{"formula": "amorphous Sb27Se66S7", "xc": "ML-r²SCAN with HSE06's shift", "remark": "a learned potential made the glass; this method failed a lab check", "predicted Tauc gap energy E_T [eV]": 1.21}